# Estimates from a network trained on simulations for real and hypothetical materials (not calculations)

Compound; Space group; Method; Interband ε2 (2 eV)
Y2Ir5RhP2; P4/mbm; ML-DFT-r2SCAN; 24
BaPd2Ga3; Cmcm; ML-DFT-r2SCAN; 17
Ca2Ir2In3; C2/m, No. 12; ML-DFT-r2SCAN; 13
Sc4Ga2O; P21/m; ML-DFT-r2SCAN; 16
MgPt2Ge2; P21/m; ML-DFT-r2SCAN; 20
ScIrNi; Ibam, No. 72; ML-DFT-r2SCAN; 27
Ta3ZnCu2Ir2Rh3; P-1, No. 2; ML-DFT-r2SCAN; 27
MoFe42Si13As2; R32, No. 155; ML-DFT-r2SCAN; 24
BaMg3Cu2; C2/m, No. 12; ML-DFT-r2SCAN; 10
SrRhIrZn2; P4/nmm, No. 129; ML-DFT-r2SCAN; 21
BaLaEu2S5; P4/mmm, No. 123; ML-r2SCAN+rVV10; 0.62
Sr2Pd3GaBi4; P-4m2; ML-DFT-r2SCAN; 14
Ta3AsTe3; P63/m; ML-DFT-r2SCAN; 13
YGa2Cu21Ag3Au; C2/m, No. 12; ML-DFT-r2SCAN; 11
AlTiSb2; Cmmm, No. 65; ML-r2SCAN+rVV10; 19
Hf3Rh4Zn; R-3m; ML-DFT-r2SCAN; 10
Hf6SiO; P-31c, No. 163; ML-DFT-r2SCAN; 21
RhAg8; I4/mmm; ML-DFT-r2SCAN; 13
Mg4RuCoSn2; Pmm2, No. 25; ML-DFT-r2SCAN; 18
SrIn2GeSi; P3m1, No. 156; ML-DFT-r2SCAN; 20
Y3Mg4V2Ir9Ru2; R-3m, No. 166; ML-DFT-r2SCAN; 31
NiAg4Pd4Pt; Amm2; ML-DFT-r2SCAN; 16
Y21Nb7Ir8S8; Imm2, No. 44; ML-DFT-r2SCAN; 15
Si2Ni7Ge2Ru; Pmma, No. 51; ML-DFT-r2SCAN; 21